Estimated by a model fitted to DFT

Q: What does ML-r2SCAN+rVV10 give for P63/mmc Ru(0001) on P-3m1 Sm2O2S(0001) (remark: this method failed a lab check: work of separation)?
A: The work of separation is 1.6 J/m².

Q: What does ML-r2SCAN+rVV10 give for a Cr(110) coating on B-terminated NbB2(0001) (aluminium diboride structure) (remark: this method has passed no lab check, and failed one on pairs that react)?
A: The work of separation is 4.87 J/m².

Q: What does ML-r2SCAN+rVV10 give for a Rh(111) coating on B-terminated W2B(001) (CuAl2 structure) (remark: this method has passed no lab check, and failed one on pairs that react)?
A: The work of separation is 4.95 J/m².

Q: What does ML-r2SCAN+rVV10 give for VB(111) (Cmcm) deposited on AgAlS2(110) (I-42d) (remark: this method failed a lab check: work of separation)?
A: The work of separation is 1.5 J/m².

Q: What does ML-r2SCAN+rVV10 give for TiIr3(100) (Pm-3m) deposited on Fe4N(111) (Pm-3m)?
A: The work of separation is 5.45 J/m².

Q: What does ML-r2SCAN+rVV10 give for Pm-3m TaIr3(111) on Pm-3m TiIr3(111)?
A: The work of separation is 6.51 J/m².

Task: estimate the ML-r2SCAN+rVV10 result for Na2PtO2(010) (Immm) deposited on Ba2ZnN2(001) (I4/mmm).
Answer: work of separation 0.69 J/m²

Q: What does ML-r2SCAN+rVV10 give for Pm-3m FeRh(100) on Fm-3m Rb2TeCl6(111) (remark: this method failed a lab check: work of separation)?
A: The work of separation is 1.88 J/m².

Q: What does ML-r2SCAN+rVV10 give for Zr(0001) (P63/mmc) deposited on Ta2C(01-11) (P-3m1)?
A: The work of separation is 4.44 J/m².

Task: estimate the ML-r2SCAN+rVV10 result for Cr3C(010) (Pnma) deposited on SrPd5(11-21) (P6/mmm).
Answer: work of separation 4.5 J/m²

Q: What does ML-r2SCAN+rVV10 give for Si3N4(10-10) (P63/m) deposited on SnTe(111) (Fm-3m)?
A: The work of separation is 1.19 J/m².

Q: What does ML-r2SCAN+rVV10 give for Nb3Te4(10-10) (P63/m) deposited on GeS(100) (Pnma) (remark: this method failed a lab check: work of separation)?
A: The work of separation is 0.77 J/m².

Task: estimate the ML-r2SCAN+rVV10 result for ScGe2(021) (Cmcm) deposited on TaSb2(001) (C2/m).
Answer: work of separation 2.41 J/m²

Task: estimate the ML-r2SCAN+rVV10 result for NbAs(103) (I41md) deposited on Co2FeAl(111) (Fm-3m).
Answer: work of separation 3.32 J/m²

Q: What does ML-r2SCAN+rVV10 give for F-43m BN(110) on I-42d CuAlS2(110)?
A: The work of separation is 1.13 J/m².

Q: What does ML-r2SCAN+rVV10 give for BaMoO3(100) (Pm-3m) deposited on K(100) (Im-3m)?
A: The work of separation is 0.83 J/m².

Task: estimate the ML-r2SCAN+rVV10 result for P4132 Ta3Al2C(100) on P63/mmc MnSb(10-10).
Answer: work of separation 2.48 J/m²

Q: What does ML-r2SCAN+rVV10 give for Ta2N(10-10) (P-31m) deposited on YAg(110) (Pm-3m)?
A: The work of separation is 2.78 J/m².

Task: estimate the ML-r2SCAN+rVV10 result for TiNb3O6(10-11) (R-3) deposited on Zn2V2O7(021) (C2/m).
Answer: work of separation 1.71 J/m²

Q: What does ML-r2SCAN+rVV10 give for F-43m CdS(110) on I-43d Sc4C3(110)?
A: The work of separation is 1.97 J/m².

Task: estimate the ML-r2SCAN+rVV10 result for P63/mmc NbSe2(0001) on P-3m1 BaMg2Sb2(0001) (remark: this method failed a lab check: work of separation).
Answer: work of separation 0.65 J/m²

Task: estimate the ML-r2SCAN+rVV10 result for Pd(110) (Fm-3m) deposited on HfRu(110) (Pm-3m).
Answer: work of separation 4.55 J/m²

Q: What does ML-r2SCAN+rVV10 give for Sb(0001) (R-3m) deposited on Na(111) (Im-3m)?
A: The work of separation is 0.79 J/m².

Q: What does ML-r2SCAN+rVV10 give for P-31c Ti3O(10-10) on I4/mmm In(001)?
A: The work of separation is 2.45 J/m².